TlFe₃(SO₄)₂(OH)₆ in R-3m, 300 K; ML-r²SCAN+U; isotope-pure lattice thermal conductivity (LTC) 1.78 W m-1 K-1
Cs₂Zn₂BeTe₄ in Ibam; ML-r²SCAN+rVV10; r2SCAN-BTE orientationally averaged lattice thermal conductivity at room temperature in the isotopically pure limit 1.03 W m-1 K-1
LiSr₂O₂Cl in R-3m, 300 K; ML-DFT (r2SCAN); isotope-pure lattice thermal conductivity (LTC) 3.9 W m-1 K-1
Ba₂Si(BF₄)₂F₆ in C2/m, 300 K; ML-DFT (r2SCAN); isotope-pure lattice thermal conductivity (LTC) 1.00 W m-1 K-1
YCuS₂ in P2₁/c; ML-DFT (r2SCAN); r2SCAN-BTE orientationally averaged lattice thermal conductivity at room temperature in the isotopically pure limit 1.80 W m-1 K-1
Sn₈Sb₃Te₁₀Pb₈Au₃ in C2/c, 300 K; ML-r²SCAN+rVV10; isotope-pure lattice thermal conductivity (LTC) 0.48 W m-1 K-1
ZnCo2Se4 in Fd-3m; ML-DFT (r2SCAN); r2SCAN-BTE orientationally averaged lattice thermal conductivity at room temperature in the isotopically pure limit 16.0 W m-1 K-1
CuMgInTe₃ in C222, 300 K; ML-r²SCAN+rVV10; isotope-pure lattice thermal conductivity (LTC) 6.2 W m-1 K-1
ordered PbCd₀.₅Zn₁.₅WO₆ in I4₁/acd, 300 K; ML-r²SCAN+U; isotope-pure lattice thermal conductivity (LTC) 1.22 W m-1 K-1
TiO(TeO3) in Pnma, at 300 K; ML-DFT (r2SCAN); isotope-pure lattice thermal conductivity (LTC) 3.13 W m-1 K-1
CoIn₂O₄ in Fd-3m, 300 K; ML-r²SCAN+U; isotope-pure lattice thermal conductivity (LTC) 23.7 W m-1 K-1
Ca₂MgO₉ in P3₁21; ML-DFT (r2SCAN); r2SCAN-BTE orientationally averaged lattice thermal conductivity at room temperature in the isotopically pure limit 2.13 W m-1 K-1